Machine-learning estimates, not calculations

ML-predicted r2SCAN+rVV10 run on trigonal Ni2In3(0001)/trigonal La2O3(0001) interface (remark: this method failed a lab check: work of separation) finished: work per unit area to separate the interface into two free surfaces = 0.7 J/m²
ML-predicted r2SCAN+rVV10 run on fcc Cu(111)/tetragonal SnO(001) interface (remark: this method failed a lab check: work of separation) finished: work per unit area to separate the interface into two free surfaces = 1.35 J/m²
ML-predicted r2SCAN+rVV10 run on Cu3Au(111) on HfGeO4(001) (scheelite structure) (remark: this method failed a lab check: a work of adhesion's change between two substrates) finished: reversible work per unit area to separate the interface into two free surfaces = 0.76 J/m²
ML-predicted r2SCAN+rVV10 run on Im-3m K(100) on P42/nmc ZrO2(001) (remark: this method failed a lab check: work of separation) finished: work per unit area to separate the interface into two free surfaces = 0.63 J/m²
ML-predicted r2SCAN+rVV10 run on α-MoB(001)/tetragonal TiH2(101) interface finished: work per unit area to separate the interface into two free surfaces = 3.23 J/m²
ML-predicted r2SCAN+rVV10 run on rhombohedral NaYS2(0001)/cubic K2PdCl6(111) interface finished: work per unit area to separate the interface into two free surfaces = 0.54 J/m²
ML-predicted r2SCAN+rVV10 run on I41md TaP(001) on I4/mmm Y2BiO2(103) finished: work per unit area to separate the interface into two free surfaces = 2.98 J/m²
ML-predicted r2SCAN+rVV10 run on γ′-Cu3Al(001)/tetragonal ZrSiSe(001) interface finished: work per unit area to separate the interface into two free surfaces = 0.85 J/m²
ML-predicted r2SCAN+rVV10 run on P4/mmm TaRu(101) on Pnma MgB4(101) (remark: this method failed a lab check: work of separation) finished: work per unit area to separate the interface into two free surfaces = 2.99 J/m²
ML-predicted r2SCAN+rVV10 run on tetragonal YSi2(101)/fcc Al(110) interface finished: work per unit area to separate the interface into two free surfaces = 1.76 J/m²
ML-predicted r2SCAN+rVV10 run on tetragonal TiH2(101)/cubic TaC(100) interface finished: work per unit area to separate the interface into two free surfaces = 2.01 J/m²
ML-predicted r2SCAN+rVV10 run on tetragonal CuMnAs(100)/cubic Ir(111) interface finished: work per unit area to separate the interface into two free surfaces = 3.89 J/m²
ML-predicted r2SCAN+rVV10 run on rhombohedral Y2C(10-14)/chalcopyrite CaGeN2(110) interface (remark: this method failed a lab check: work of separation) finished: work per unit area to separate the interface into two free surfaces = 2.6 J/m²
ML-predicted r2SCAN+rVV10 run on Rh(111) on Zr-ended SrZrO3(010) (orthorhombic perovskite structure) (remark: this method failed a lab check: a work of adhesion's change between two substrates) finished: reversible work per unit area to separate the interface into two free surfaces = 1.64 J/m²
ML-predicted r2SCAN+rVV10 run on orthorhombic Cu2GeTe3(010)/tetragonal Dy2O2Te(103) interface (remark: this method failed a lab check: work of separation) finished: work per unit area to separate the interface into two free surfaces = 0.43 J/m²
ML-predicted r2SCAN+rVV10 run on rock-salt CdO(100)/cubic AlP(100) interface finished: work per unit area to separate the interface into two free surfaces = 1.79 J/m²
ML-predicted r2SCAN+rVV10 run on pyrite CoS2(100)/orthorhombic Rb2Se3(010) interface (remark: this method failed a lab check: work of separation) finished: work per unit area to separate the interface into two free surfaces = 0.56 J/m²
ML-predicted r2SCAN+rVV10 run on orthorhombic Nb2C(201)/monoclinic Ir4Si5(001) interface finished: work per unit area to separate the interface into two free surfaces = 4.5 J/m²
ML-predicted r2SCAN+rVV10 run on orthorhombic Pd3Te2(010)/cementite-type Cr3C(010) interface finished: work per unit area to separate the interface into two free surfaces = 3.64 J/m²
ML-predicted r2SCAN+rVV10 run on fluorite-type PrH2(111)/tetragonal NbP(001) interface finished: work per unit area to separate the interface into two free surfaces = 2.57 J/m²
ML-predicted r2SCAN+rVV10 run on hexagonal Ho(0001)/bcc V(100) interface finished: work per unit area to separate the interface into two free surfaces = 3.25 J/m²
ML-predicted r2SCAN+rVV10 run on rutile RuO2(110)/monoclinic ZrSe3(001) interface (remark: this method failed a lab check: work of separation) finished: work per unit area to separate the interface into two free surfaces = 0.42 J/m²
ML-predicted r2SCAN+rVV10 run on Cu(111) coating on ZnWO4(010) (wolframite type) (remark: this method failed a lab check: a work of adhesion's change between two substrates) finished: reversible work per unit area to separate the interface into two free surfaces = 0.75 J/m²
ML-predicted r2SCAN+rVV10 run on fcc Pd(100)/rock-salt TbN(100) interface (remark: this method failed a lab check: work of separation) finished: work per unit area to separate the interface into two free surfaces = 2.48 J/m²